According to ML-r2SCAN, Pt4Nb (I4/m) has an Im ε_inter at ħω = 5 eV of 8.29.
According to ML-r2SCAN with HSE06's shift, amorphous Zr-La-O-N (cation ratio Zr:La = 92:8, N/(N+O) = 0.2) (remark: a learned potential made the glass; this method failed a lab check) has a refractive index (633 nm) of 2.349.
According to ML-r2SCAN+rVV10, the dimolybdenum carbide (101)/ruthenium(0001) interface (remark: this method failed a lab check) has a Young's contact angle of 67 degrees.
At the ML-r2SCAN level, Zr35Al7In4Ni17 (I-4) shows an optical absorption per unit volume of a small spherical particle in water between 400 and 700 nm of 13.8 μm²/μm³.